Compound  Space group  Case  Method  Result
Cs3LuSb2O6  P-3m1  -  ML-DFT-r2SCAN  mean lattice thermal conductivity with one isotope of each element at 300 K by the Boltzmann equation in r2SCAN 2.45 W/(m K)
Dy4 Ga3 O12 Tm1  No. 155  at a temperature of 300 K  ML-DFT-r2SCAN  isotopically pure lattice thermal conductivity 3.09 W/(m K)